{"formula": "Ag3RbSe2", "sg": "#214", "xc": "ML-r2SCAN + SOC", "r2SCAN band gap with spin-orbit coupling [eV]": 0.4}
{"formula": "magnesium titanate", "sg": "#148", "xc": "ML-r2SCAN + SOC", "r2SCAN band gap with spin-orbit coupling [eV]": 4.0}
{"formula": "Al2In4O9", "sg": "P-3c1", "xc": "ML-r2SCAN + SOC", "r2SCAN band gap with spin-orbit coupling [eV]": 2.7}
{"formula": "B2Ba3O12Ru3", "sg": "#189", "xc": "ML-r2SCAN + SOC", "r2SCAN band gap with spin-orbit coupling [eV]": 0.4}
{"formula": "Ca3CdCs2O7Sr", "sg": "#13", "xc": "ML-r2SCAN + SOC", "r2SCAN band gap with spin-orbit coupling [eV]": 1.6}
{"formula": "B2F5O2Sb", "sg": "#2", "xc": "ML-r2SCAN + SOC", "r2SCAN band gap with spin-orbit coupling [eV]": 5.3}
{"formula": "CuO3W", "sg": "#15", "xc": "ML-r2SCAN + SOC", "r2SCAN band gap with spin-orbit coupling [eV]": 0.7}
{"formula": "Ca4HoMo2O12V", "sg": "#62", "xc": "ML-r2SCAN + SOC", "remark": "4f levels left out", "r2SCAN band gap with spin-orbit coupling [eV]": 0.4}
{"formula": "Cl6H3O4PTe", "sg": "#160", "xc": "ML-r2SCAN + SOC", "r2SCAN band gap with spin-orbit coupling [eV]": 3.2}
{"formula": "Cl4FrRbTl2", "sg": "#10", "xc": "ML-r2SCAN + SOC", "r2SCAN band gap with spin-orbit coupling [eV]": 3.6}
{"formula": "FrLiCl2", "sg": "Cmcm", "xc": "ML-r2SCAN + SOC", "r2SCAN band gap with spin-orbit coupling [eV]": 5.6}
{"formula": "Ge2In2O7Zr", "sg": "#12", "xc": "ML-r2SCAN + SOC", "r2SCAN band gap with spin-orbit coupling [eV]": 2.3}
{"formula": "ordered Ge0.625Si0.375O2", "sg": "#5", "xc": "ML-r2SCAN + SOC", "r2SCAN band gap with spin-orbit coupling [eV]": 4.8}
{"formula": "ordered Ba0.5Sr0.5HCl3", "sg": "#31", "xc": "ML-r2SCAN + SOC", "r2SCAN band gap with spin-orbit coupling [eV]": 6.0}
{"formula": "O15RbSb5Sr2", "sg": "#7", "xc": "ML-r2SCAN + SOC", "r2SCAN band gap with spin-orbit coupling [eV]": 2.3}
{"formula": "BeCa2Ce2O7", "sg": "#113", "xc": "ML-r2SCAN + SOC", "r2SCAN band gap with spin-orbit coupling [eV]": 2.0}
{"formula": "CaMgO3", "sg": "#74", "xc": "ML-r2SCAN + SOC", "r2SCAN band gap with spin-orbit coupling [eV]": 3.5}
{"formula": "Na2O12P2UW", "sg": "#2", "xc": "ML-r2SCAN + SOC", "r2SCAN band gap with spin-orbit coupling [eV]": 2.2}
{"formula": "C20H28N2O4", "sg": "#2", "xc": "ML-r2SCAN + SOC", "r2SCAN band gap with spin-orbit coupling [eV]": 3.2}
{"formula": "Sr3Ca14Mn3Os7N33", "sg": "P21/m", "xc": "ML-r2SCAN + SOC", "r2SCAN band gap with spin-orbit coupling [eV]": 0.3}
{"formula": "LaLiSSe", "sg": "#24", "xc": "ML-r2SCAN + SOC", "r2SCAN band gap with spin-orbit coupling [eV]": 2.3}
{"formula": "CaO9Si4", "sg": "#188", "xc": "ML-r2SCAN + SOC", "r2SCAN band gap with spin-orbit coupling [eV]": 5.4}
{"formula": "CsAg4KSb2", "sg": "P1", "xc": "ML-r2SCAN + SOC", "r2SCAN band gap with spin-orbit coupling [eV]": 0.9}
{"formula": "La4Mg3S8Sc2Se4", "sg": "#2", "xc": "ML-r2SCAN + SOC", "r2SCAN band gap with spin-orbit coupling [eV]": 2.0}
{"formula": "Ba2CdWO6", "sg": "Fm-3m", "xc": "ML-r2SCAN + SOC", "r2SCAN band gap with spin-orbit coupling [eV]": 3.5}
{"formula": "KRhScCl6", "sg": "P312", "xc": "ML-r2SCAN + SOC", "r2SCAN band gap with spin-orbit coupling [eV]": 1.0}
{"formula": "CaF6H6Th2Zn", "sg": "#2", "xc": "ML-r2SCAN + SOC", "r2SCAN band gap with spin-orbit coupling [eV]": 3.9}
{"formula": "Cs2In2O16Po6", "sg": "#2", "xc": "ML-r2SCAN + SOC", "r2SCAN band gap with spin-orbit coupling [eV]": 2.8}
{"formula": "CsNa2P", "sg": "#59", "xc": "ML-r2SCAN + SOC", "r2SCAN band gap with spin-orbit coupling [eV]": 0.8}
{"formula": "LiH18C12NO5", "sg": "#5", "xc": "ML-r2SCAN + SOC", "r2SCAN band gap with spin-orbit coupling [eV]": 4.0}
{"formula": "La2MoO12Zn6", "sg": "#63", "xc": "ML-r2SCAN + SOC", "r2SCAN band gap with spin-orbit coupling [eV]": 2.1}
{"formula": "InS2Sc", "sg": "#8", "xc": "ML-r2SCAN + SOC", "r2SCAN band gap with spin-orbit coupling [eV]": 0.6}